| crystal | space group | system | theory | remark | result |
|---|---|---|---|---|---|
| P2₁/c SrBiO₃ (101̄)/F4̄3m TiCoSb (100) heterostructure | - | - | ML-r2SCAN+rVV10 with HSE06 band edges | - | valence offset (film less substrate) -0.38 eV |
| Fe (110) bonded to TiSi (110) (FeB type) | - | - | ML-r2SCAN+rVV10 | this method failed a lab check | work of separation 3.62 J/m² |
| Ni10Ga2In33As35 | P3m1 | (10-11) surface | ML-DFT (PBEsol) | - | surface energy 0.68 J/m2 |
| (010) PdV₃Sc₃CaO₁₂ surface | Fdd2 | - | ML-r2SCAN+U | - | surface energy 1.12 J/m2 |
| Sr-Fe-Zn-Ga compound Sr₂Fe₃ZnGa₄ | P4̄m2 | - | ML-r2SCAN meta-GGA | - | bulk modulus 64 GPa |
| barium scandium niobium oxide Ba₃ScNb₂O₉ | P3̄m1 | (0001)-oriented surface | ML-r2SCAN meta-GGA | - | surface energy 1.45 J/m2 |
| Sn₂K₈GeSeS₁₁ | P2₁ | - | ML-HSE06 hybrid DFT | - | estimated band gap 2.93 eV |
| Ti₆CN₂ | P4₂/mnm | - | ML-r2SCAN+rVV10 | - | formation energy -1.29 eV/atom |
| Al₃Pd deposited on HfSiO₄ | - | - | ML-r2SCAN meta-GGA | a learned potential made the glass | unrelaxed work of separation 1.15 J/m² |
| BiFe₆NbTa₄C₃ | I4/mmm | - | ML-r2SCAN meta-GGA | - | shear modulus 89 GPa |
| Y3Sc2Tl5Pb5Cl30 | Pc | - | ML-r2SCAN+rVV10 | - | hole mass 4.2 m_e |
| aluminum tantalum oxide AlTaO₄ | C2/m | scandium incorporated on the aluminum sublattice | ML-r2SCAN with HSE06 band edges | further charges may be stable | transition level above valence band (0/-1) 5.68 eV |
| Y-Cu-Al compound Y₂CuAl₃ | Cm | - | ML-r2SCAN meta-GGA | - | plasma frequency 3.31 eV |
| Sr2Ti4IrAu | Amm2 | - | ML-r2SCAN meta-GGA | - | shear modulus 27.3 GPa |
| lithium beryllium zinc chloride Li₆Be₂ZnCl₁₂ | P222₁ | - | ML-r2SCAN+rVV10 | - | shear modulus 11.3 GPa |
| calcium tantalum oxide Ca₂Ta₂O₇ | C2/m | strontium incorporated on the oxygen sublattice, Δμ at the growth limit of lowest defect ΔH_f | ML-r2SCAN with HSE06 band edges | further charges may be stable | formation energy with Fermi level in mid gap 1.70 eV |
| La-Rh-Au-Zn compound La₂RhAuZn | P2₁/m | - | ML-r2SCAN meta-GGA | - | plasma frequency 2.86 eV |
| PdCoO₂ on top of AlGaN₂ (0001) | - | - | ML-r2SCAN with HSE06 band edges | this method failed a lab check | electron barrier 1.45 eV |
| CaₓPb₁₋ₓHfO₃ (x = 0.5)/YScₓLu₁₋ₓO₃ (x = 0.5) heterojunction on Ca₀.₅Pb₀.₅HfO₃(001) | - | - | an ML model of a dielectric-dependent hybrid+SOC | this method failed a lab check | electron barrier from the first layer into the second 1.50 eV |
| β-ZnC₂O₄ | - | fluorine incorporated on the oxygen sublattice | ML-DD-RSH-CAM | further charges may be stable | transition level above valence band (+1/0) 4.90 eV |
| amorphous Si44Y40Sc16 oxynitride with 21% N | - | - | ML-r2SCAN meta-GGA | a learned potential made the glass | estimated gap with tail states 3.55 eV |
| hafnium titanium nitride Hf₂TiN₄ | Fd3̄m | - | ML-r2SCAN meta-GGA | - | shear modulus 121 GPa |
| Mn-Pd-Ir compound MnPd₂Ir₅ | I4/mmm | - | ML-DFT (PBEsol) | - | resistivity at 300 K 20.9 μΩ cm |
| Ba5Zn3Cu2Ag5 | P-6m2 | - | ML-r2SCAN meta-GGA | - | plasma frequency 3.58 eV |